Estimated by a model fitted to DFT

[ML-HSE06] monoclinic HfO2 (P21/c), first-neighbour pair formed by one As atom in place of a host O atom and the Mn_Hf substitutional defect (remark: shallow levels aren't counted): ε(+2/+1) − E_V = 2.45 eV
[surrogate HSE06] silicon, Ag on Si's site next to a vacancy of Si (remark: shallow levels aren't counted): E(-1/-2) − E_VBM = 1.1 eV
[ML-predicted HSE06] wurtzite GaN (P63mc), W-on-Ga substitution next to the F_N substitutional defect (remark: shallow levels aren't counted): E(+3/+2) − E_VBM = 1.57 eV
[ML-predicted HSE06] monoclinic ZrO2 (P21/c), Ti_Zr substitutional defect paired with Nb occupying one Zr site at nearest-neighbour distance (remark: shallow levels aren't counted): transition level above valence band (-1/-2) = 4.66 eV